{"formula": "cubic ZrIr₃(110)/zinc-blende ZnTe(100) Schottky contact", "xc": "ML-r²SCAN+rVV10 with HSE06 band edges", "remark": "this method failed a lab check", "Φ_Bn [eV]": 1.56}